Na2Sn(C2S4)2 [C2/c] by ML-DFT (r2SCAN) → mean lattice thermal conductivity with one isotope of each element at 300 K by the Boltzmann equation in r2SCAN 0.63 W/(m K)
BaGe2As2 [P4_2mc, No. 105] by ML-r²SCAN+rVV10 → mean lattice thermal conductivity with one isotope of each element at 300 K by the Boltzmann equation in r2SCAN 1.70 W/(m K)
FrGeAt3 [R3m, No. 160], temperature: 300 by ML-r²SCAN+rVV10 → mean lattice thermal conductivity with one isotope of each element at 300 K by the Boltzmann equation in r2SCAN 0.46 W/(m K)
Gd(SH)S [P2_1/m, No. 11] by ML-DFT (r2SCAN) → mean lattice thermal conductivity with one isotope of each element at 300 K by the Boltzmann equation in r2SCAN 3.15 W/(m K)
Hf4ZrTi3Zn8N16 [P1], at 300 K by ML-DFT (r2SCAN) → isotopically pure lattice thermal conductivity 9.4 W/(m K)
SnTiO4 [P2/c, No. 13], at T = 300 K by ML-DFT (r2SCAN) → isotopically pure lattice thermal conductivity 10.9 W/(m K)
Ba2NpO4 [I4/mmm, No. 139], at T = 300 K by ML-DFT (r2SCAN) → isotopically pure lattice thermal conductivity 3.15 W/(m K)
CaY2HfSe6 [Imma, No. 74], at T = 300 K by ML-DFT (r2SCAN) → isotopically pure lattice thermal conductivity 2.79 W/(m K)
Ca2Al3Si3O13 [P21/m], at 300 K by ML-r²SCAN+U → isotopically pure lattice thermal conductivity 5.1 W/(m K)
RuW7S16 [Pmm2, No. 25], temperature: 300 by ML-DFT (r2SCAN) → mean lattice thermal conductivity with one isotope of each element at 300 K by the Boltzmann equation in r2SCAN 73 W/(m K)
GaH3 [Pnnm], at 300 K by ML-DFT (r2SCAN) → isotopically pure lattice thermal conductivity 4.5 W/(m K)
RbSc(CO3)2 [C2/c] by ML-DFT (r2SCAN) → mean lattice thermal conductivity with one isotope of each element at 300 K by the Boltzmann equation in r2SCAN 1.51 W/(m K)